Surrogate-model predictions

| Crystal | Symmetry | System | Functional | Remark | Location of ε(+2/+1) above the valence band edge [eV] |
|---|---|---|---|---|---|
| wurtzite GaN | P63mc | rhenium in place of one gallium atom next to a C_i interstitial | surrogate HSE06 | shallow levels aren't counted | 1.38 |